Surrogate-model predictions (not simulated directly).

crystal	symmetry	case	method	remark	result
tetragonal Zr₂Sn₅GeO₁₆	P4bm	Sn vacancy (V_Sn) diffusion, ion charge: 2, path: the easiest	ML-HSE06 on a learned potential's paths	-	migration barrier 2.47 eV
C6H5N3OS	P21	-	ML-r2SCAN	-	ε∞ 3.17
Cu(111) on B-ended HfB2(0001) (aluminium diboride structure)	-	-	ML-r²SCAN+rVV10	this method failed a lab check	work of interfacial separation per unit area 4.08 J/m2
P21/m Zn3Mo2O9(10-2) on P-4m2 InGaAs2(001) [zincblende (100)]	-	-	ML-r²SCAN+rVV10 with HSE06 band edges	-	valence band offset ΔEv (positive if lower in the substrate) -3.07 eV